# Properties predicted by machine learning

ML-r2SCAN meta-GGA run on ordered Ga0.5In0.5Ag (space group Fm-3m), neutral Ga vacancy (V_Ga), μ_Ga at the Ga-rich limit finished: unrelaxed formation energy = 0.40 eV